Learned estimates of DFT results for possibly hypothetical materials (not calculations)

When Fm-3m Pt(111) on I4/mcm Hf2Ge(101) is calculated with ML-r2SCAN+rVV10, the shortest distance across is 2.42 Å.
We ran ML-r2SCAN+rVV10 on an Ag(111)/ZrSi2(010) junction, lattice match 4 and found that its shortest distance across is 2.58 Å.
When a TiAlN2(001) [rock salt (100)]/BaSnO3(110) junction, lattice match 3 is calculated with ML-r2SCAN+rVV10, the shortest distance across is 1.77 Å.
When F-43m ZnS(110) on P6/mmm BaAg5(0001) is calculated with ML-r2SCAN+rVV10, the shortest distance across is 2.51 Å.
We ran ML-r2SCAN+rVV10 on a Mg(0001)/Te(10-10) junction and found that its shortest distance across is 2.73 Å.
We ran ML-r2SCAN+rVV10 on a Pd(100)/MoO3(100) junction and found that its shortest distance across is 2.07 Å.
We ran ML-r2SCAN+rVV10 on R-3m RbNdS2(10-14) on R3m InSe(0001) and found that its shortest distance across is 3.46 Å.
We ran ML-r2SCAN+rVV10 on a CuCl(110)/RuTe2(110) junction and found that its shortest distance across is 2.41 Å.
When an AuZn(110)/BAsO4(100) junction is calculated with ML-r2SCAN+rVV10, the shortest distance across is 2.01 Å.
We ran ML-r2SCAN+rVV10 on a Sr2Ta2O7(010)/InP(110) junction, lattice match 2 and found that its shortest distance across is 2.31 Å.
When a Ti(0001)/BaMg2P2(10-11) junction is calculated with ML-r2SCAN+rVV10, the shortest distance across is 2.52 Å.
We ran ML-r2SCAN+rVV10 on a LaB6(111)/KCl(100) junction, lattice match 2 and found that its shortest distance across is 3.03 Å.
We ran ML-r2SCAN+rVV10 on a LiZn(111)/ZrB12(100) junction and found that its shortest distance across is 2.05 Å.
When I23 Bi12SiO20(100) on F-43m TiNiSn(110) is calculated with ML-r2SCAN+rVV10, the shortest distance across is 1.84 Å.
When an IrAs3(100)/Ta5N6(0001) junction is calculated with ML-r2SCAN+rVV10, the shortest distance across is 2.54 Å.
When a cubic ZnS(110)/Ba2OTe(001) junction is calculated with ML-r2SCAN+rVV10, the shortest distance across is 2.71 Å.
When an YCo5(0001)/InP(110) junction is calculated with ML-r2SCAN+rVV10, the shortest distance across is 2.22 Å.
When a HfPdSn(100)/Cs2PtCl6(111) junction is calculated with ML-r2SCAN+rVV10, the shortest distance across is 2.48 Å.
We ran ML-r2SCAN+rVV10 on a PrBr3(10-10)/Si(100) junction and found that its shortest distance across is 2.47 Å.
We ran ML-r2SCAN+rVV10 on R-3m MgAl2Se4(0001) on Pbam Ca2SnO4(010) and found that its shortest distance across is 3.04 Å.
We ran ML-r2SCAN+rVV10 on a Ca3WO6(010)/TaN(11-20) [P-62m] junction and found that its shortest distance across is 1.89 Å.
When a KO(111)/AcCl3(10-10) junction is calculated with ML-r2SCAN+rVV10, the shortest distance across is 2.60 Å.
We ran ML-r2SCAN+rVV10 on a Cr2AlC(0001)/hexagonal GaN(11-20) junction, lattice match 4 and found that its shortest distance across is 1.97 Å.
We ran ML-r2SCAN+rVV10 on a TmAu(110)/rhombohedral Al2O3(0001) junction, lattice match 3 and found that its shortest distance across is 2.30 Å.